Estimates, from a fitted model

# ML-estimated band gap energy [eV]; ML-estimated modulus of elasticity [gigapascals]
CdNbNO2: 2.3 179
ZnSr2As2: 1.3 71
KScTe2: 1.7 49.0
Mn0.2Hg0.8S: 1.5 39.5
CoAgAs2Te6: 0.41 42.7
Al6Se10Ba: 3.3 50
Na0.4Zn0.66Cd0.44Cu1.85Sn0.6S4.1: 1.4 65
Mg0.4Xe0.6: 3.3 18.2